These calculated values have been blurred a little, so none is exact

approximate HSE06 run on m-O₂Zr, pair made of a titanium substitutional on zirconium and a nitrogen substitutional on oxygen finished: binding energy (positive if they attract) (N_O(+4) + Ti_Zr(0) → N_O–Ti_Zr(+4)) = 0.19 eV
approximate HSE06 run on HfO2 (Pca21), Mg on Hf's site next to Mg on Hf's site (remark: Mg_Hf–Mg_Hf(-4) may not be converged) finished: binding energy (positive if they attract) (Mg_Hf(-2) + Mg_Hf(-2) → Mg_Hf–Mg_Hf(-4)) = -0.79 eV
approximate HSE06 run on CuAu-I ordered InGaAs2 (P-4m2), Be on Ga's site next to a vacancy of In, an ordered alloy (remark: Be_Ga–v_In(0) can rearrange into a lower defect; the host may rearrange around Be_Ga–v_In(0); Be_Ga–v_In can rearrange into a lower defect; v_In can rearrange into a lower defect) finished: binding energy (positive if they attract) (between neutral defects) = 0.81 eV
approximate HSE06 run on β-Ga₂O₃, pair made of a lithium substitutional on gallium and an aluminum substitutional on gallium finished: binding energy (positive if they attract) (Al_Ga(0) + Li_Ga(-1) → Al_Ga–Li_Ga(-1)) = 0.4 eV